Estimated by a model fitted to DFT

wurtzite AlN in P63mc, Mn on the Al site beside Mn on the Al site / estimated HSE06 (remark: shallow levels aren't counted) / +1/0 charge-state transition energy above the VBM 1.24 eV
monoclinic HfO2 in P21/c, B on Hf's site next to Ti on Hf's site / ML-estimated HSE06 / neutral complex dissociation energy 0.32 eV
3C-SiC in F-43m, complex of Zr at a C site and an extra, interstitial N atom / ML-estimated HSE06 / binding energy (positive if they attract) (Zr_C(0) + N_i(-1) → Zr_C–N_i(-1)) 0.84 eV